Compound  Space group  Case  Theory  Remark  Result
amorphous Si53Se32Zn15 oxide  -  -  ML-r2SCAN meta-GGA  a learned potential made the glass  ε(0) 5.74
amorphous Se81Y19 oxide  -  -  ML-r2SCAN meta-GGA  a learned potential made the glass  predicted band gap (tail states included) 3.24 eV
Ni5GeBPN  P4/mmm  -  ML-r2SCAN meta-GGA  -  plasma frequency 4.26 eV
amorphous 72.2SiO2-18.3La2O3-9.5CaO (mol%)  -  -  ML-r2SCAN+rVV10  a learned potential made the glass  modulus of elasticity in tension 72 GPa
Hf6Zr3In2CoSn  Pnma  Co–In antisite pair, charge: 0  ML-r2SCAN meta-GGA  -  swap energy ΔE_swap for two nearby atoms 1.24 eV
amorphous 28.1Al2O3-37.4SiO2-15.8In2O3-18.7SnO2 (mol%)  -  -  ML-r2SCAN+rVV10  a learned potential made the glass  modulus of elasticity in tension 110 GPa
SrSb2O6(10-11)/Bi2In4S9(001) junction, lattice match 2  -  -  ML-r2SCAN+rVV10  this method failed a lab check  work of interfacial separation 0.84 J/m^2
TiSi(110) on SiO2(100) (I-42d), lattice match 2  -  -  ML-r2SCAN+rVV10 with HSE06 band edges  this method failed a lab check  n-type Schottky barrier 3.02 eV
Sr2PuZrN4  P4mm  -  ML-r2SCAN meta-GGA  -  effective hole mass 1.22 m0
Sr2V4CrO12  P2_1  v_Sr migration, ion charge: 2, path: the easiest  ML-HSE06 on a learned potential's paths  -  activation barrier for hopping 1.69 eV
TiP2Se6  Fdd2  (011) surface  ML-r2SCAN+rVV10  -  ionization potential 5.90 eV
Co2HfGa3  R-3m  -  ML-r2SCAN+rVV10  -  E_f -0.31 eV atom⁻¹
CuMgBeAlS4  Pc  -  ML-r2SCAN meta-GGA  -  static dielectric constant ε0 7.5
Sr0.5Ca0.5Zr0.75Ti0.25O3/PbSnO3 on Ba0.5Sr0.5Hf0.25Sn0.75O3(001)  -  -  an ML model of a dielectric-dependent hybrid with spin–orbit coupling  this method failed a lab check  hole barrier from Sr0.5Ca0.5Zr0.75Ti0.25O3 into PbSnO3 -0.82 eV
SrMoO4  I4_1/a  -  ML-r2SCAN meta-GGA  -  ε∞ (r2SCAN) 3.50
CaGd2CrO8  Cmmm  -  ML-HSE06 hybrid DFT  -  predicted energy gap 0.87 eV
Sr2YMnO5  P21/m  (010) surface, from the bulk band edges  ML-r2SCAN meta-GGA  -  ionization potential 4.12 eV
La2Pt3AgSi4  P-4m2  -  ML-r2SCAN meta-GGA  -  bulk modulus B0 141 GPa
Pb3HfO8  P-42_1m  -  ML-r2SCAN+U  without LO-TO splitting  top zone-centre optical mode 704 cm^-1
amorphous Si0.72Al0.21Y0.07O0.491N0.912  -  -  ML-r2SCAN meta-GGA  a learned potential made the glass  ε(0) 8.9
amorphous AlO0.719N0.521  -  -  ML-r2SCAN+rVV10  a learned potential made the glass  per-atom formation energy -2.37 eV atom⁻¹
Sr2CuSeO6  P2_1/c  -  ML-r2SCAN meta-GGA  -  ε∞ (r2SCAN) 5.11
RuPSe  P2_1/c  fluorine dopant on a selenium site (FSe)  ML-DD-RSH-CAM  further charges may be stable  (+/0) level relative to the valence band maximum 0.15 eV
GeSe(100)/ilmenite-type CaSnO3(0001) stack  -  -  ML-r2SCAN+rVV10 with HSE06 band edges  -  hole barrier from GeSe into CaSnO3 2.11 eV